TiCrIrIn (space group F-43m, no. 216)
functional: ML-r²SCAN
real relative permittivity (n² − k²) at 633 nm: 15.6

Nd$_9$Si$_6$Se$_8$S$_{16}$Br$_3$ (space group C2/c, no. 15)
functional: ML-r²SCAN
θ$_D$ (from mean phonon frequency): 397 K

CuZn(OH)$_3$Br (space group P2$_1$/m, no. 11)
functional: ML-r²SCAN+rVV10 shifted to the HSE06 gap
birefringence Δn at long wavelengths: 0.058

Ba$_2$CoSbO$_6$ (space group I4/mmm, no. 139)
functional: ML-r²SCAN+U
max. atomic moment: 2.96 μ_B

NaBa2Fe2N3 (space group C2/c)
functional: ML-HSE06
refractive index: 2.60

C$_6$H$_9$Br$_3$N$_2$O$_5$Sn (space group P-1, no. 2)
functional: ML-r²SCAN+rVV10 shifted to the HSE06 gap
α$_{dir}$(589 nm): 0.0 per μm

Co$_4$Pt$_7$Cu (space group P-3m1, no. 164)
functional: ML-r²SCAN
best-axis ρλ: 5.24 ×10⁻¹⁶ Ω m²

AcTePbI (space group R-3m, no. 166)
functional: ML-r²SCAN shifted to the HSE06 gap + spin-orbit coupling
direct absorption onset at α = 1 μm⁻¹: 1.23 eV

Pna21 ZnCl2(010) on F-43m ScPtSb(110)
functional: ML-r²SCAN+rVV10 with HSE06 band edges
CBM of ZnCl$_2$ relative to ScPtSb: 0.73 eV

Pb(001)/Zr-terminated ZrB$_2$(0001) stack
functional: ML-r²SCAN+rVV10
remark: this method failed a lab check
Young contact angle θ$_Y$: 0 degrees

Li9Mn3Fe5O20 (space group C2)
functional: ML-r²SCAN+U and HSE06
electronic polarizability α$_e$: 46.7 Å³ per formula unit

PtPd2Al2 (space group Cmmm)
functional: ML-r²SCAN
ε$_2$ at 633 nm: 11.9